Machine-learning estimates for known or invented materials:

With ML-r2SCAN, we obtain for a solid solution of iridium in aluminum at a temperature of 800 K a Gibbs energy of GB segregation of -0.62 eV.